Ba2Mn6Cu6Mo4O25 (space group Cm) by ML-r2SCAN and HSE06 -> static εr 17
MgGeN2 (space group Pna21) by ML-r2SCAN meta-GGA -> static εr 9
PbRuF6 (space group R-3) by ML-r2SCAN and HSE06 -> static εr 11
Ra2SiSb4 (space group I-42d) by ML-HSEsol -> static εr 18
ScInSi6Se9S5 (space group C2/c) by ML-r2SCAN and r2SCAN+rVV10 -> static εr 8
Mg2ZnMoN4 (space group I-42m) by ML-r2SCAN meta-GGA -> static εr 11
Ra2TmSbO6 (space group P2_1/c) by ML-r2SCAN meta-GGA -> static εr 21
Y8O8Te3S (space group P-1) by ML-r2SCAN meta-GGA -> static εr 17
BaBiAcHfS6 (space group Pc) by ML-HSEsol -> static εr 36
Ba4Sr5Mn8GeO27 (space group R-3m) by ML-r2SCAN meta-GGA -> static εr 28
KRaBiO4 (space group P31m) by ML-r2SCAN meta-GGA -> static εr 12
La2Ag2O2TeS (space group P4mm) by ML-r2SCAN meta-GGA -> static εr 22
Cs2AuH5 (space group I4mm) by ML-r2SCAN meta-GGA -> static εr 7
HfI2Br2 (space group P2/c) by ML-r2SCAN and r2SCAN+rVV10 -> static εr 6.4
C2H14F2Fe2N2O10S2 (space group P-1) by ML-r2SCAN+U+rVV10 and HSE06 -> static εr 6.0
Ba2Ca4CoC2N7 (space group P4/m) by ML-r2SCAN and PBEsol+U -> static εr 19
PdMnP4O12 (space group C2/m) by ML-r2SCAN+U and HSE06 -> static εr 5.6
CeMgPa2O8 (space group P-1) by ML-r2SCAN+D4 -> static εr 28
SnV2O6 (space group C2/m) by ML-r2SCAN+U and HSE06 -> static εr 23
Ra3CoSb2O9 (space group P6_3/mmc) by ML-r2SCAN+U and HSE06 -> static εr 17
Hf2TeS6 (space group C2/m) by ML-r2SCAN and r2SCAN+rVV10 -> static εr 40
Na2Hf2Nb2Cu7O16 (space group Pnma) by ML-r2SCAN+U and HSE06 -> static εr 20
Na3LiNi2Rh4Se12 (space group P-1) by ML-r2SCAN and r2SCAN+rVV10 -> static εr 20
YCuSc4S8 (space group R3m) by ML-r2SCAN and HSE06 -> static εr 14
strontium zinc tantalate (Sr3ZnTa2O9) (space group P-3m1) by ML-r2SCAN meta-GGA -> static εr 51
CsZnF4 (space group C2/c) by ML-r2SCAN and HSE06 -> static εr 8
MgY11As3O24 (space group Cm) by ML-r2SCAN meta-GGA -> static εr 14
Mg2Nb2TeS10 (space group Pbca) by ML-r2SCAN meta-GGA -> static εr 11
Cd(SO4)2 (space group C2/m) by ML-r2SCAN+U+rVV10 and PBEsol+U -> static εr 6.5
LaPaTiVAgO9 (space group P2_1) by ML-r2SCAN and HSE06 -> static εr 23
Nb2Mo2O11 (space group Pmn2_1) by ML-r2SCAN and HSE06 -> static εr 39
HfW2N4 (space group Pbcm) by ML-r2SCAN and PBEsol+U -> static εr 24